Machine-learning estimates, not calculations

estimated hybrid DFT (HSE06) run on IGZO in P2/m, #10, B_Ga–V_O pair, atomically ordered alloy (remark: shallow levels aren't counted) finished: transition level (0/2+) below E_c = 0.03 eV
ML-predicted hybrid DFT (HSE06) run on HfSiO4 in I41/amd, Ge on Si's site next to Sn on Hf's site finished: E_b for p-type limit, E_F = E_v (energy released on pairing) = -0.03 eV